ML estimates for possibly hypothetical materials

| Formula | Space group | Theory | Phonon cutoff frequency [cm-1] |
|---|---|---|---|
| AgCuTl₂MgBa | No. 6 | ML-r2SCAN meta-GGA | 213 |
| NASICON-type Zr₂Na₄Ge₃O₁₂ | - | ML-r2SCAN meta-GGA | 951 |
| TaRuGaO₆ | No. 102 | ML-r2SCAN meta-GGA | 820 |
| Al₄ZnSe₇ | No. 31 | ML-r2SCAN+rVV10 | 442 |
| YBO₂S | No. 36 | ML-r2SCAN meta-GGA | 1613 |
| ZrTiCd4Sn2N8 | P2/m | ML-r2SCAN meta-GGA | 730 |
| SnSr₄P₄ | No. 137 | ML-r2SCAN+rVV10 | 339 |
| BeHg₂Te₃ | No. 44 | ML-r2SCAN meta-GGA | 444 |
| Cs₂GeSe₄ | No. 12 | ML-r2SCAN+rVV10 | 337 |
| InCr₂Cs₂Cl₆F₄ | No. 14 | ML-r2SCAN+U | 570 |
| IrNi₂Ga₆Y₁₅ | No. 55 | ML-r2SCAN meta-GGA | 209 |
| HgAs2 | R3m | ML-r2SCAN+rVV10 | 281 |
| Ba3SrO4 | Cmmm | ML-r2SCAN meta-GGA | 434 |
| LaTlTe₂ | No. 166 | ML-r2SCAN+rVV10 | 154 |
| AlSnTaO6 | P21212 | ML-r2SCAN+rVV10 | 873 |
| Sr2Co(SeO3)2Cl2 | P4/mmm | ML-r2SCAN+U | 861 |
| TbK₃Cl₆ | No. 14 | ML-r2SCAN meta-GGA | 280 |
| GeO | No. 62 | ML-r2SCAN+rVV10 | 660 |
| Mo5B2Cu | I4/mcm | ML-r2SCAN meta-GGA | 580 |
| BiSc₃S₆ | No. 148 | ML-r2SCAN+rVV10 | 388 |
| CsLa2InGeS6 | Cc | ML-r2SCAN+rVV10 | 392 |
| In₂Sr₃As₄ | No. 58 | ML-r2SCAN+rVV10 | 228 |
| perovskite ScPrO₃ | - | ML-r2SCAN meta-GGA | 683 |
| HfAs | No. 187 | ML-r2SCAN meta-GGA | 242 |
| BiLiO₂ | No. 1 | ML-r2SCAN meta-GGA | 694 |
| BaHg(CO3)F2 | Pbcm | ML-r2SCAN meta-GGA | 1577 |
| Fe₅Mg₃F₂₁ | No. 15 | ML-r2SCAN+U | 686 |
| RhSbSe | No. 198 | ML-r2SCAN meta-GGA | 256 |
| PdV4S8 | I-4m2 | ML-r2SCAN meta-GGA | 416 |
| Cs4Sm3YTe8 | Cm | ML-r2SCAN+rVV10 | 170 |
| ScHf3F15 | C2/m | ML-r2SCAN meta-GGA | 690 |
| Ti₅Ba₄Si₄O₂₂ | No. 12 | ML-r2SCAN meta-GGA | 1121 |